Machine-learning estimates, not calculations

compound, theory, remark, work of separation [J/m²]
Pm-3m LaSn3(100) on Fm-3m LiI(100), ML-estimated r2SCAN+rVV10, this method failed a lab check: work of separation, 0.45
F-43m SiC(110) on R3c BiAlO3(11-20), ML-estimated r2SCAN+rVV10, -, 3.6
I4/mmm TiGa3(001) on P6/mmm ThIr5(10-10), ML-estimated r2SCAN+rVV10, -, 4.33
Fm-3m PaAs(100) on Immm Nb3B4(001), ML-estimated r2SCAN+rVV10, -, 2.95
cubic ScPt3 (100) deposited on cubic InAs (100), ML-estimated r2SCAN+rVV10, this method failed a lab check: work of separation, 3.04
I4/mmm NbPd3(101) on I-42d CdSnAs2(110), ML-estimated r2SCAN+rVV10, this method failed a lab check: work of separation, 2.63
Pm-3m LuMg(110) on P-4m2 HgCdTe2(100) [zincblende (110)], ML-estimated r2SCAN+rVV10, this method failed a lab check: work of separation, 1.92
monoclinic As2Te3 (001) deposited on rhombohedral KTbS2 (10-11), ML-estimated r2SCAN+rVV10, -, 0.4
cubic VN (100) deposited on Cu3Au-type NbIr3 (100), ML-estimated r2SCAN+rVV10, -, 3.22
FeB-type TiB (101) deposited on tetragonal SrS2 (100), ML-estimated r2SCAN+rVV10, this method failed a lab check: work of separation, 3.9
MoN (10−11) with a Sr (001) overlayer, ML-estimated r2SCAN+rVV10, "this method has passed no lab check, and failed one on pairs that react", 1.92
hexagonal close-packed Lu (10-10) deposited on orthorhombic Cr3C2 (001), ML-estimated r2SCAN+rVV10, -, 4.13
high-temperature BaSiO3 (001) deposited on cubic InAs (110), ML-estimated r2SCAN+rVV10, -, 0.38
delafossite PtCoO2 (01-12) deposited on zircon-type TbAsO4 (100), ML-estimated r2SCAN+rVV10, this method failed a lab check: work of separation, 1.23
orthorhombic AlGaN2 (010) [wurtzite (10-10)] deposited on rhombohedral NaYS2 (10-11), ML-estimated r2SCAN+rVV10, -, 0.79
α-W (111) deposited on tetragonal ZrAl3 (001), ML-estimated r2SCAN+rVV10, -, 4.09
SnO2 (110) with a Pt (001) overlayer, ML-estimated r2SCAN+rVV10, this method failed a lab check: a work of adhesion's change between two substrates, 1.73
L21 Co2MnSn (110) deposited on cuprite Cu2O (110), ML-estimated r2SCAN+rVV10, this method failed a lab check: work of separation, 2.22
rhombohedral RbErO2 (0001) deposited on hexagonal BN (0001), ML-estimated r2SCAN+rVV10, -, 0.19
fluorite-type PtIn2 (111) deposited on rhombohedral InSe (0001), ML-estimated r2SCAN+rVV10, this method failed a lab check: work of separation, 0.38
cubic ScAl3 (110) deposited on cubic CsCl (110), ML-estimated r2SCAN+rVV10, this method failed a lab check: work of separation, 0.89
hexagonal Cr2AlC (10-10) deposited on cubic YZn (100), ML-estimated r2SCAN+rVV10, -, 2.56
cubic ZrMo2 (110) deposited on cubic AlSb (110), ML-estimated r2SCAN+rVV10, this method failed a lab check: work of separation, 2.79
trirutile MgSb2O6 (100) deposited on tetragonal NiF2 (100), ML-estimated r2SCAN+rVV10, -, 2.45
cubic NaF (100) deposited on rhombohedral CdCl2 (0001), ML-estimated r2SCAN+rVV10, -, 0.21
trigonal Sm2O2Se (01-11) deposited on rhombohedral NaErS2 (10-14), ML-estimated r2SCAN+rVV10, -, 0.97
orthorhombic YGe (010) deposited on rutile-type IrO2 (100), ML-estimated r2SCAN+rVV10, -, 4.2
cubic V3Sb (110) deposited on scheelite-type CaWO4 (112), ML-estimated r2SCAN+rVV10, this method failed a lab check: work of separation, 2.25
cubic YSe (100) deposited on half-Heusler YNiSb (100), ML-estimated r2SCAN+rVV10, this method failed a lab check: work of separation, 1.12
orthorhombic PtGe2 (010) deposited on tetragonal PdHg (101), ML-estimated r2SCAN+rVV10, -, 1.94
NaCl-type ErAs (100) deposited on cubic ZnSe (110), ML-estimated r2SCAN+rVV10, this method failed a lab check: work of separation, 0.6
tetragonal Cr5B3 (001) deposited on cubic LaMg (100), ML-estimated r2SCAN+rVV10, -, 3.45